Estimated by a model fitted to DFT

{"formula": "AlN", "case": "Na incorporated on the Al sublattice adjacent to an Al-on-N antisite defect", "xc": "ML-predicted hybrid DFT (HSE06)", "remark": "shallow levels aren't counted", "(-2/-3) charge transition level above the VBM [eV]": 5.24}
{"formula": "ZnSe", "case": "F interstitial adjacent to Ga incorporated on the Se sublattice", "xc": "estimated hybrid DFT (HSE06)", "remark": "shallow levels aren't counted", "(0/-1) charge transition level above the VBM [eV]": 1.25}
{"formula": "monoclinic HfZrO4", "sg": "Pc, No. 7", "case": "N interstitial adjacent to W incorporated on the Hf sublattice, ordered arrangement of the alloy atoms", "xc": "surrogate hybrid DFT (HSE06)", "remark": "shallow levels aren't counted", "(-2/-3) charge transition level above the VBM [eV]": 5.03}
{"formula": "ZnO", "case": "Ni interstitial adjacent to Cl incorporated on the O sublattice", "xc": "ML-estimated hybrid DFT (HSE06)", "remark": "shallow levels aren't counted", "(+3/+2) charge transition level above the VBM [eV]": 0.4}
{"formula": "monoclinic HfO2", "sg": "P21/c, No. 14", "case": "Co interstitial adjacent to Sr incorporated on the Hf sublattice", "xc": "estimated hybrid DFT (HSE06)", "remark": "shallow levels aren't counted", "(-1/-2) charge transition level above the VBM [eV]": 4.52}
{"formula": "cubic diamond (C)", "case": "substitutional Se adjacent to substitutional Mg", "xc": "ML-hybrid DFT (HSE06)", "remark": "shallow levels aren't counted", "(+2/+1) charge transition level above the VBM [eV]": 0.68}
{"formula": "tetragonal GeO2", "case": "Ge vacancy adjacent to Cd incorporated on the Ge sublattice", "xc": "ML-estimated hybrid DFT (HSE06)", "remark": "shallow levels aren't counted", "(-4/-5) charge transition level above the VBM [eV]": 2.6}
{"formula": "hexagonal La2O3", "sg": "P-3m1, No. 164", "case": "N interstitial adjacent to Ge incorporated on the La sublattice", "xc": "estimated hybrid DFT (HSE06)", "remark": "shallow levels aren't counted", "(+3/+2) charge transition level above the VBM [eV]": 1.93}